Predictions of a model fitted to DFT

When amorphous As6Sb4Te90 is calculated with ML-r2SCAN+rVV10 (remark: a learned potential made the glass), the formation energy per atom (E_form) is 0.12 eV/atom.
When amorphous As37Ge29Ta34 is calculated with ML-r2SCAN+rVV10 (remark: a learned potential made the glass), the formation energy per atom (E_form) is -0.15 eV/atom.
When amorphous Zr79La12Al9 oxide is calculated with ML-r2SCAN+rVV10 (remark: a learned potential made the glass), the formation energy per atom (E_form) is -3.66 eV/atom.
We ran ML-r2SCAN+rVV10 on amorphous In63Sn22W15 oxide (remark: a learned potential made the glass) and found that its formation energy per atom (E_form) is -1.87 eV/atom.
We ran ML-r2SCAN+rVV10 on amorphous Sb22Si18Te60 (remark: a learned potential made the glass) and found that its formation energy per atom (E_form) is 0.02 eV/atom.
When amorphous 94P2O5-6Lu2O3 (mol%) is calculated with ML-r2SCAN+rVV10 (remark: a learned potential made the glass), the formation energy per atom (E_form) is -2.30 eV/atom.
When a-Ge18Se63S19 is calculated with ML-r2SCAN+rVV10 (remark: a learned potential made the glass), the formation energy per atom (E_form) is -0.08 eV/atom.
When a-Si0.64B0.15Al0.12Sr0.09O0.515N0.84 is calculated with ML-r2SCAN+rVV10 (remark: a learned potential made the glass), the formation energy per atom (E_form) is -1.76 eV/atom.